Estimates, from a fitted model

Columns: ML-estimated ΔH_f [eV per atom]; ML-estimated linear thermal expansion coefficient [ppm/°C]
Cl6CuK4, -1.85 31.0
AuCl6NaRb2, -1.48 38.5
Ga0.03B4.192N, -0.43 5.7
B2H17MgSm3, -0.40 16.9
Ge2Mn, -0.07 18.3
YCrSb3, -0.56 13.6
Br4SrZn, -1.80 24.4
TlGaSe3, -0.50 13.5
Cs3AsS4, -1.10 30.9
MnNaNd3Sb4, -0.99 15.3
Al1.69Ga0.31O3, -3.29 6.6
Ag2Se2Zn, -0.37 17.5
Lu2Se5, -1.40 13.5
Co2RhSc, -0.40 11.6
Au2Rh, 0.11 12.1
HBrO3, -0.25 46.3
Co5O12Yb3, -2.25 7.8
EuO13S6, -1.56 18.2
palladium monocarbide, 0.23 10.8
Pr5Sn3, -0.79 13.0
Co2PtV, -0.24 10.2
BiS0.94Se0.06I, -0.40 22.2
FeO5Pb2, -1.23 9.2
CoHf3N5, -1.43 8.4